A machine-learned model estimated all of the following values to approximate the stated functional; they are not calculations or measurements. Some random noise has been added.

Within the ML-estimated r2SCAN approximation, the interface segregation energy (lowest-energy interface site minus semiconductor bulk site) for the PdTe (relaxed from COD 1538227)/SiGe(001) heterointerface hosting Sb on a host lattice site (remark: an idealized interface) takes the value -1.0 eV.
With ML-estimated r2SCAN, the interfacial segregation energy (energy at the preferred interface site, taking the semiconductor interior as zero) for Zr at an interstitial site at the interface of Ge(001) with an overlayer of Au (remark: an idealized interface) is about -3.8 eV.
Q: What is the ML-estimated r2SCAN interface segregation energy for the Sb_Si substitutional defect at an interface site in the HfIr3/SiGe(110) stack (remark: an idealized interface)? A: -0.8 eV.
The segregation energy (minimum dopant energy over interface sites minus its energy within the semiconductor) for substitutional Ga on the Si site where Nb3Sn meets Si(110) (remark: an idealized interface), according to ML-estimated r2SCAN, is -1.49 eV.
In this work, the bulk-to-interface segregation energy for P substituting for Si where Mo3Ge meets Si(110) (remark: an idealized interface) at the ML-estimated r2SCAN level is -0.73 eV.
Checked the ML-estimated r2SCAN segregation energy (best interface site versus semiconductor bulk, negative values favour pile-up) for one Pd atom in an interstitial position located at the Si(110)/YB12 boundary (remark: an idealized interface) and got about -1.10 eV.
System: the H_i defect at an interface site in the ScSn2/Si(110) stack (remark: an idealized interface); functional: ML-estimated r2SCAN; minimum segregation energy (interface minus semiconductor interior, at the most favourable site): -1.3 eV.
[ML-estimated r2SCAN] The dopant segregation energy (best interface site relative to the semiconductor interior, negative if the interface is preferred) for N on the Si sublattice located at the Si(001)/Ti2Cu3 (relaxed from COD 1525232) boundary (remark: an idealized interface) is -3.9 eV.
Based on ML-estimated r2SCAN, the interface segregation energy (referenced to the dopant inside the semiconductor, negative if the best interface site attracts it) for a substitutional Bi atom at the interface of Si(111) with an overlayer of Y2In (remark: an idealized interface) is estimated at about -1.79 eV.
Using ML-estimated r2SCAN, we find that the interface segregation energy (lowest-energy interface site minus semiconductor bulk site) for the Ir/Si(110) heterointerface hosting substitutional In (remark: an idealized interface) is about -2.0 eV.
With ML-estimated r2SCAN, the dopant segregation energy (best interface site relative to the semiconductor interior, negative if the interface is preferred) for an extra Pt atom between lattice sites at the interface of Cd on Si(001) (remark: an idealized interface) is -2.50 eV.
Within the ML-estimated r2SCAN approximation, the solute segregation energy (energy with the dopant at its preferred interface site less that with it in the semiconductor) for an interstitial Ta atom at the interface between Re (hcp) and Ge(110) (remark: an idealized interface) takes the value about -2.9 eV.
This section concerns an extra Ti atom between lattice sites at the Si(001) face beneath a layer of NbAl3 (remark: an idealized interface), whose bulk-to-interface transfer energy (dopant energy at the best interface site minus that in the semiconductor) in ML-estimated r2SCAN is -1.8 eV.
The value we adopt for the ML-estimated r2SCAN segregation energy (energy change on moving the dopant from inside the semiconductor to its most stable interface site) of one Zn atom in an interstitial position at the NbN (rock salt)/Si(001) interface (remark: an idealized interface) is -1.5 eV.
Estimated segregation energy (dopant energy at the best interface site minus that inside the semiconductor) for C on the Si sublattice at the interface of SiGe(001) with an overlayer of Cr3Si (remark: an idealized interface) (ML-estimated r2SCAN): -1.79 eV.
We report the ML-estimated r2SCAN segregation energy (dopant energy at the best interface site minus that inside the semiconductor) for Zn substituting for Si where PdSi meets Si(110) (remark: an idealized interface) as -2.0 eV.
If ML-estimated r2SCAN is used for W at an interstitial site at the Ge(001) face beneath a layer of Hf2Si (remark: an idealized interface), the resulting interface segregation energy (lowest-energy interface site minus semiconductor bulk site) is about -3.38 eV.
In ML-estimated r2SCAN, the bulk-to-interface segregation energy associated with substitutional Te at an interface site in the TiAl2/Si(111) stack (remark: an idealized interface) is -1.5 eV.
